Estimates from a network trained on simulations for materials that may not exist (not simulated directly).

ML-r²SCAN+SOC predicts that BaGe2O2N2 (Pbcn) has a spin-splitting parameter α of the valence band of 0.0000 eV Å.
ML-r²SCAN+SOC gives Ca5ZrSn4(BO3)10 (P-1) a spin-splitting parameter α of the valence band of 0.0000 eV Å.
ML-r²SCAN+SOC gives GaH2P3O10 (P2_1/c) a spin-splitting parameter α of the valence band of 0.0000 eV Å.
ML-r²SCAN+SOC gives Cs7K3TlAgBr14 (R-3m) a spin-splitting parameter α of the valence band of 0.0000 eV Å.
ML-r²SCAN+SOC gives Cs2SrF4 (C2/m) a spin-splitting parameter α of the valence band of 0.0000 eV Å.
ML-r²SCAN+SOC predicts that Sb4SiSe8 (P-3) has a spin-splitting parameter α of the valence band of 0.0000 eV Å.
ML-r²SCAN+SOC gives Zr3Pd4Sb4 (I-42m) a spin-splitting parameter α of the valence band of 0.1044 eV Å.
ML-r²SCAN+SOC gives Sc2Ru3Si2 (R3m) a spin-splitting parameter α of the valence band of 0.0785 eV Å.